Calculated results with some random noise added

At the approximate DFT-HSE06 level, C on O's site next to Nb on Hf's site in monoclinic HfO2 (space group P21/c) shows a (1-/2-) level relative to the valence band maximum of 5.32 eV.